Neural-network predictions for known or invented materials (not calculations)

When amorphous LaSrOx (La:Sr = 85:15) is calculated with ML-r²SCAN+rVV10 (remark: a learned potential made the glass), the Young's modulus E is 69 GPa.